# Predictions of a model fitted to DFT for real and hypothetical materials (not calculations)

formula & theory & remark & n-type SBH [eV] \\
\hline
TiCu/ZnO(10-10) interface & ML-r²SCAN with HSE06 band edges & this method failed a lab check & -0.27 \\
BaSi on AlGaSb2(110) & ML-r²SCAN with HSE06 band edges & this method failed a lab check & 0.38 \\
FeAs/Si(111) interface, with segregated Pt & ML-r²SCAN with HSE06 band edges & this method failed a lab check & 0.56 \\
ScAu/β-Ga2O3(100) interface & ML-r²SCAN with HSE06 band edges & this method failed a lab check & 0.04 \\
Sc2Pt/AlN(0001) interface & ML-r²SCAN with HSE06 band edges & this method failed a lab check & 2.78 \\
LaS/GaN(000-1) interface & ML-r²SCAN with HSE06 band edges & this method failed a lab check & 1.36 \\
YPt3/4H-SiC(000-1) interface & ML-r²SCAN with HSE06 band edges & this method failed a lab check & 1.17 \\
Ti2Ga/Si(110) interface & ML-r²SCAN with HSE06 band edges & this method failed a lab check & 0.31 \\
Mo2N on GaAs(001) & ML-r²SCAN with HSE06 band edges & this method failed a lab check & 0.66 \\
TaB2/ZnO(000-1) interface & ML-r²SCAN with HSE06 band edges & this method failed a lab check & 0.02 \\
VH2 on GaSb(001) & ML-r²SCAN with HSE06 band edges & this method failed a lab check & 0.28 \\
Au3In on 3C-SiC(001) & ML-r²SCAN with HSE06 band edges & this method failed a lab check & 0.40 \\
BaGe6/AlGaN2(0001) interface & ML-r²SCAN with HSE06 band edges & this method failed a lab check & 0.81 \\
Nb3Ir/AlN(0001) interface & ML-r²SCAN with HSE06 band edges & this method failed a lab check & 2.68 \\
LaC2/β-Ga2O3(100) interface & ML-r²SCAN with HSE06 band edges & this method failed a lab check & 0.04 \\
AuAl2/AlAs(110) interface & ML-r²SCAN with HSE06 band edges & this method failed a lab check & 0.95 \\